Surrogate-model predictions

P63/mmc Co(10-10) on C2221 BaNb2O6(010) / ML-r2SCAN+rVV10 (remark: this method failed a lab check: work of separation) / work of separation (WoS) 0.98 J/m2